Compound	Space group	System	Functional	Remark	Result
(111)-oriented FeSrY₃ surface	Pm3̄m, cubic	-	ML-DFT (r2SCAN)	-	vacuum work function 2.84 eV
(101)-oriented Ag₃₂F₄₀PdSr₇ surface	P4̄, tetragonal	-	ML-DFT (r2SCAN)	-	surface energy σ 0.46 J/m²
amorphous SiO2/HfO2 with an oxide layer of 50% Ca and 50% V, at 3.6×10¹⁴ cations/cm²	-	-	ML-DFT (r2SCAN)	a learned potential made the glass; this method failed a lab check; the HfO2 is largely crystalline	threshold-voltage change (ΔVTH) -0.462 V
a-Si:H (28 at.% H, density 2.124 g/cm³)	-	-	ML-DFT (r2SCAN)	a learned potential made the glass	static relative permittivity εr 13.1
(110)-oriented CrFe₇N₁₆Na₁₆ surface	Ibam, orthorhombic	-	ML-DFT (PBEsol)	-	vacuum work function 2.24 eV
amorphous titanium yttrium hafnium oxide (Y/(Ti+Y+Hf) = 0.28, Hf/(Ti+Y+Hf) = 0.26)	-	-	ML-r2SCAN with HSE06's shift	a learned potential made the glass; this method failed a lab check	predicted Tauc bandgap Eg 4.32 eV
La3Hf	I4/mmm	-	ML-DFT (r2SCAN)	-	shear modulus μ 19.4 GPa
amorphous indium germanium hafnium gallium oxide (Ge/(In+Ge+Hf+Ga) = 0.28, Hf/(In+Ge+Hf+Ga) = 0.16, Ga/(In+Ge+Hf+Ga) = 0.1)	-	-	ML-r2SCAN+rVV10	a learned potential made the glass	E_form -2.13 eV atom⁻¹
body-centered tetragonal indium metal	-	dilute limit of Rh doping	ML-DFT (r2SCAN)	-	solution energy E_sol (elemental solute reference) -0.12 eV
AuZn–ZnTe(110) interface	-	-	ML-r2SCAN with HSE06 band edges	this method failed a lab check	n-type barrier height 1.22 eV
Cd₄Sn₂Sr	P4₂/mnm, tetragonal	-	ML-DFT (r2SCAN)	-	predicted energy band gap 0.00 eV
Nb₃Np₂Si₄	P2₁/c, monoclinic	-	ML-DFT (r2SCAN)	-	predicted energy band gap 0.00 eV
Pm3̄m Sc₃InN(100)/P2₁/c NdCuS₂(001) interface	-	-	ML-r2SCAN+rVV10	this method failed a lab check	work of separation W_sep 1.95 J/m²
Ni4InSb	Cmcm	(023) surface	ML-DFT (r2SCAN)	-	surface energy σ 1.27 J/m²
UPaAl10Rh2	Pmmm	-	ML-DFT (r2SCAN)	-	plasma frequency 2.28 eV
Pt(110)/PbI₂ monolayer contact	-	-	ML-r2SCAN+rVV10 with HSE06 band edges	this method failed a lab check	n-type barrier height 0.70 eV
(010)-oriented BiGaLa₂ surface	Cmcm, orthorhombic	-	ML-r2SCAN+rVV10	-	vacuum work function 3.73 eV
Sr3ZrPbSe5S	Cm	-	ML-DFT (r2SCAN)	-	κL (avg., isotopically pure, 300 K, r2SCAN-BTE) 1.15 W m⁻¹ K⁻¹
Ge₂N₂O	Cmc2₁, orthorhombic	Al(Ge) defect	ML-r2SCAN with HSE06 band edges	further charges may be stable	(0/-) charge transition level above the VBM 1.38 eV
Al(100)/SnS₂ monolayer contact	-	-	ML-r2SCAN+rVV10 with HSE06 band edges	this method failed a lab check	n-type barrier height 0.71 eV
BaCu₃S₃	Pm3̄n, cubic	-	ML-DFT (r2SCAN)	-	bulk modulus B0 73 GPa
bilayer Hf2PTe2	-	-	ML-r2SCAN+rVV10	this method failed a lab check	ideal work of separation 0.355 J/m²
(101̄)-oriented CaO₆Si₂Zn surface	C2/c, monoclinic	-	ML-DFT (r2SCAN)	-	surface energy σ 0.96 J/m²
La₀.₅Bi₀.₅Al₀.₇₅Sc₀.₂₅O₃–BiAl₀.₇₅Sc₀.₂₅O₃ heterointerface, coherently strained to (001)-oriented BiAl₀.₇₅Sc₀.₂₅O₃	-	-	an ML model of a dielectric-dependent hybrid+SOC	this method failed a lab check	valence band offset of the first layer with respect to the second layer -0.49 eV
a-SiTiON (33.6 at.% Si, 2.9 at.% Ti, 44.4 at.% O and 19 at.% N)	-	-	ML-DFT (r2SCAN)	a learned potential made the glass	predicted band gap (tail states included) 2.13 eV
amorphous aluminum yttrium silicon oxide (Y/(Al+Y+Si) = 0.28, Si/(Al+Y+Si) = 0.15)	-	-	ML-DFT (r2SCAN)	a learned potential made the glass	predicted band gap (tail states included) 4.38 eV
Zr₃N₄ (trizirconium tetranitride)	P6₃/m, hexagonal	-	ML-DFT (r2SCAN)	-	shear modulus μ 55 GPa
Hf impurity in Ru at T = 500 K	-	-	ML-DFT (r2SCAN)	-	grain boundary segregation free energy -0.48 eV
Ti₂Pd₃–6H-SiC(0001) interface	-	-	ML-DFT (r2SCAN)	-	energy per unit interface area 1.50 J/m²
TiAl(101) on MgB-ended MgB2(10−14) (aluminium diboride structure)	-	-	ML-r2SCAN+rVV10	this method failed a lab check	work of separation W_sep 2.80 J/m²
Co₇K₇O₂₁TaV	P1̄, triclinic	-	ML-hybrid DFT (HSE06)	-	predicted energy band gap 2.72 eV
a-Te-Si-Se (25 at.% Si and 12 at.% Se, balance Te)	-	-	ML-r2SCAN+rVV10	a learned potential made the glass	Young's modulus E 15.3 GPa